formula & space group & method & interband contribution to ε_2 at 1.25 eV \\
\hline
NbPtNi & P-6m2 & ML-r2SCAN & 24 \\
MgTi3Sb2AsN & P-3m1 & ML-r2SCAN & 23 \\
ScPdSi2 & Cmcm & ML-r2SCAN & 23 \\
Hf3NiSb7 & Pnma & ML-r2SCAN & 31 \\
SrAl2O2 & I4/mmm & ML-r²SCAN+rVV10 & 4.8 \\
Sr2GaGe & Cmcm & ML-r2SCAN & 11 \\
Y5RhSe4 & I4/mmm & ML-r2SCAN & 9 \\
Hf2MoTl & Fm-3m & ML-r2SCAN & 23 \\
BaMg2Zn4 & I4/mmm & ML-r2SCAN & 44 \\
Pd5In2Al & Pbam & ML-r2SCAN & 28 \\
Sr3HfZn4 & P4/mmm & ML-r2SCAN & 21 \\
NbP & P63/mmc & ML-r2SCAN & 31 \\
Zr6C5 & C2/c & ML-r2SCAN & 15 \\
Zn18NiAg2 & P3m1 & ML-r2SCAN & 33 \\
Nb5Fe6In & P2/m & ML-r2SCAN & 38 \\
CaRh4Au5 & P4/mmm & ML-r2SCAN & 34 \\